Estimated by a model fitted to DFT

Q: What does ML-HSE06 give for Cl on C's site next to Zn on C's site in 4H-SiC (remark: shallow levels aren't counted)?
A: The transition level below conduction band (+2/+1) is 2.43 eV.